ML estimates for known or invented materials (not calculations).

ML-r2SCAN+rVV10 with HSE06 band edges predicts that monolayer PbI2 on ZrTe2 (remark: this method failed a lab check) has an n-type barrier height of 0.80 eV.

ML-r2SCAN+rVV10 with HSE06 band edges predicts that monolayer SnSe on TaS2 (remark: this method failed a lab check) has an n-type barrier height of 1.57 eV.

ML-r2SCAN+rVV10 with HSE06 band edges gives monolayer Bi2Se3 on Zn(0001) (remark: this method failed a lab check) an n-type barrier height of -0.78 eV.

ML-r2SCAN+rVV10 with HSE06 band edges predicts that BiOBr monolayer/CoSi2(111) (remark: this method failed a lab check) has an n-type barrier height of 0.07 eV.

ML-r2SCAN+rVV10 with HSE06 band edges predicts that PtSe2 monolayer/NbSe2 (remark: this method failed a lab check) has an n-type barrier height of 1.34 eV.

ML-r2SCAN+rVV10 with HSE06 band edges predicts that WS2 monolayer/NbC(100) (remark: this method failed a lab check) has an n-type barrier height of 0.23 eV.

ML-r2SCAN+rVV10 with HSE06 band edges predicts that WSi2N4 monolayer/TiSe2 (remark: this method failed a lab check) has an n-type barrier height of 2.32 eV.

ML-r2SCAN+rVV10 with HSE06 band edges predicts that monolayer GaTe on TiTe2 (remark: this method failed a lab check) has an n-type barrier height of 1.33 eV.